Task: estimate the ML-r²SCAN+rVV10 shifted to the HSE06 gap result for Ca2GaSbO6 (P63/m).
Answer: Abbe number V_d 43

Task: estimate the ML-r²SCAN shifted to the HSE06 gap with spin–orbit coupling result for Nb3Mg2Bi3O14 (No. 166).
Answer: Abbe number V_d 12

Q: What does ML-r²SCAN+rVV10 shifted to the HSE06 gap give for ScBi2O4I (No. 123)?
A: The Abbe number V_d is 12.

Q: What does ML-r²SCAN shifted to the HSE06 gap give for Mg2GaSbO6 (R3)?
A: The Abbe number V_d is 43.

Task: estimate the ML-r²SCAN+U shifted to the HSE06 gap result for Ag2InF5 (Pnma).
Answer: Abbe number V_d 38

Q: What does ML-r²SCAN shifted to the HSE06 gap give for Na3AlRh2O6 (C2/m)?
A: The Abbe number V_d is 22.

Q: What does ML-r²SCAN+rVV10 shifted to the HSE06 gap give for Ge20H17Ta3O3 (No. 1)?
A: The Abbe number V_d is 7.

Task: estimate the ML-r²SCAN shifted to the HSE06 gap result for LaAg2BiO2S2 (P4mm).
Answer: Abbe number V_d 9

Task: estimate the ML-r²SCAN+U shifted to the HSE06 gap result for GaZrO3 (P63/mmc).
Answer: Abbe number V_d 18

Q: What does ML-r²SCAN shifted to the HSE06 gap give for K2ZnC2O6 (No. 148)?
A: The Abbe number V_d is 65.

Task: estimate the ML-r²SCAN shifted to the HSE06 gap result for SnSmF7 (No. 14).
Answer: Abbe number V_d 90

Task: estimate the ML-r²SCAN shifted to the HSE06 gap result for CsF (Fm-3m).
Answer: Abbe number V_d 77

Q: What does ML-r²SCAN shifted to the HSE06 gap give for Zn4B6O12S (No. 217)?
A: The Abbe number V_d is 64.

Task: estimate the ML-r²SCAN+U shifted to the HSE06 gap result for NiZnSi2O6 (No. 61).
Answer: Abbe number V_d 60

Q: What does ML-r²SCAN+U shifted to the HSE06 gap give for Ni7CoTiSr14O24 (No. 123)?
A: The Abbe number V_d is 18.

Task: estimate the ML-r²SCAN shifted to the HSE06 gap with spin–orbit coupling result for TlCs3I4 (No. 139).
Answer: Abbe number V_d 13

Q: What does ML-r²SCAN+U shifted to the HSE06 gap give for Ba2CoO5B (No. 55)?
A: The Abbe number V_d is 15.

Q: What does ML-r²SCAN shifted to the HSE06 gap give for NpLa6O12 (No. 148)?
A: The Abbe number V_d is 36.

Task: estimate the ML-r²SCAN+rVV10 shifted to the HSE06 gap result for C9H8N2O2As (No. 4).
Answer: Abbe number V_d 18

Q: What does ML-r²SCAN+U+rVV10 shifted to the HSE06 gap give for CrScCsI6 (No. 149)?
A: The Abbe number V_d is 11.

Task: estimate the ML-r²SCAN shifted to the HSE06 gap result for ZnRb6O4 (No. 186).
Answer: Abbe number V_d 13

Q: What does ML-r²SCAN+rVV10 shifted to the HSE06 gap give for C10H10Cl2O3 (P21)?
A: The Abbe number V_d is 30.

Task: estimate the ML-r²SCAN shifted to the HSE06 gap result for Al3Cr(O2)4 (I-42m).
Answer: Abbe number V_d 9

Task: estimate the ML-r²SCAN shifted to the HSE06 gap result for ReHfCsN4 (No. 123).
Answer: Abbe number V_d 9

Task: estimate the ML-r²SCAN shifted to the HSE06 gap with spin–orbit coupling result for Tl2Sc4Se6S14O7 (No. 5).
Answer: Abbe number V_d 9

Q: What does ML-r²SCAN+rVV10 shifted to the HSE06 gap give for C4H8IN3O (No. 7)?
A: The Abbe number V_d is 30.

Q: What does ML-r²SCAN shifted to the HSE06 gap give for TaBaO3F (No. 2)?
A: The Abbe number V_d is 42.

Q: What does ML-r²SCAN+rVV10 shifted to the HSE06 gap give for Tl2CeGdSe4 (P-3m1)?
A: The Abbe number V_d is 15.

Task: estimate the ML-r²SCAN+U+rVV10 shifted to the HSE06 gap result for FeAg3K3Cl8 (No. 12).
Answer: Abbe number V_d 32

Task: estimate the ML-r²SCAN shifted to the HSE06 gap result for Cu3KF8 (No. 12).
Answer: Abbe number V_d 7

Task: estimate the ML-r²SCAN+rVV10 shifted to the HSE06 gap result for Sn3Nb4Hf3O22 (No. 88).
Answer: Abbe number V_d 32

Task: estimate the ML-r²SCAN shifted to the HSE06 gap result for Tl3Sc3RbF13 (No. 6).
Answer: Abbe number V_d 39